# Estimates from a network trained on simulations for possibly hypothetical materials (not first-principles results)

Calculations on tungsten carbide (WC) (P-6m2, #187) with ML-r²SCAN yield an average linear thermal expansion coefficient at 300 K of 3.6 ppm/°C.
With ML-r2SCAN, quasi-harmonic to first order, we obtain for kappa-phase Zr9Mo4B an average linear CTE at 300 K (r2SCAN) of 6.4 ppm/°C.
With ML-r2SCAN+rVV10, quasi-harmonic to first order, we obtain for ordered K2Te0.5Se0.5 (P4/mmm, #123) an average linear CTE at 300 K (r2SCAN) of 24.7 ppm/°C.
With ML-r2SCAN, quasi-harmonic to first order, we obtain for cobalt germanide (CoGe) (P2_13, #198) an average linear CTE at 300 K (r2SCAN) of 14.7 ppm/°C.
Calculations on ordered Mg0.5Cd0.5Te0.75S0.25 (Fdd2, #43) with ML-r²SCAN yield an average linear thermal expansion coefficient at 300 K of 5.7 ppm/°C.
Calculations on La7Mg10Zn8Pd4 (C2) with ML-r2SCAN, quasi-harmonic to first order yield an average linear CTE at 300 K (r2SCAN) of 15.6 ppm/°C.
Calculations on Ga3O3N (P63/m) with ML-r2SCAN, quasi-harmonic to first order yield an average linear CTE at 300 K (r2SCAN) of 2.1 ppm/°C.
With ML-r²SCAN, we obtain for BaSrSb2O7 (Immm) an average linear thermal expansion coefficient at 300 K of 8.4 ppm/°C.
Calculations on Sr2MgSi2O7 (P-421m) with ML-r²SCAN yield an average linear thermal expansion coefficient at 300 K of 9.0 ppm/°C.
With ML-r2SCAN, quasi-harmonic to first order, we obtain for ordered Mg0.25Cd0.75Te0.5Se0.5 (Ima2, #46) an average linear CTE at 300 K (r2SCAN) of 5.0 ppm/°C.
With ML-r2SCAN, quasi-harmonic to first order, we obtain for gold gallium silicide (Au2GaSi2) (P2_1/m, #11) an average linear CTE at 300 K (r2SCAN) of 12.9 ppm/°C.
Calculations on Zr3SiN2 (P63/mmc) with ML-r²SCAN yield an average linear thermal expansion coefficient at 300 K of 7.8 ppm/°C.
Calculations on strontium iron vanadium nitride (Sr3FeVN4) (P2_1/m, #11) with ML-r²SCAN yield an average linear thermal expansion coefficient at 300 K of 9.8 ppm/°C.
With ML-r2SCAN, quasi-harmonic to first order, we obtain for sodium titanium arsenide (NaTi3As4) (Imma, #74) an average linear CTE at 300 K (r2SCAN) of 14.9 ppm/°C.
Calculations on Pt2SnS6 (P-31m) with ML-r2SCAN, quasi-harmonic to first order yield an average linear CTE at 300 K (r2SCAN) of 9.2 ppm/°C.
Calculations on Sr2Cd(PO4)2 (R-3m) with ML-r2SCAN, quasi-harmonic to first order yield an average linear CTE at 300 K (r2SCAN) of 14.5 ppm/°C.